Estimated by a model fitted to DFT

- Hf0.5Zr0.5O2 in hafnia's polar orthorhombic form, with Hf and Zr in alternate (001) planes, P on Hf's site next to interstitial O: estimated HSE06 complex binding energy for total charge -3 0.64 eV
- 4H-SiC, Sb occupying one C site with the Ge-on-Si substitution as its nearest neighbour: ML-HSE06 binding energy with pair and constituents neutral -0.14 eV
- wurtzite GaN, P_N-C_i pair: ML-predicted HSE06 charge-conserving binding energy for P_N(+1) + C_i(+2) → P_N–C_i(+3) 0.99 eV
- bixbyite In2O3, complex of a Ga_O substitution and a Ti_In substitution: ML-HSE06 (remark: shallow levels aren't counted) charge transition level (+2/+1) below the conduction band minimum 0.8 eV